Output of a DFT surrogate:

When Y3AlN2 (P63/mmc) is calculated with ML-r2SCAN (remark: without LO-TO splitting), the highest optical phonon frequency at Γ is 497 cm-1.
When the (20-1) surface of Ca2Al2ZrO7 (C2/m) (from the bulk band edges) is calculated with ML-r2SCAN, the valence band maximum below the vacuum level is 6.3 eV.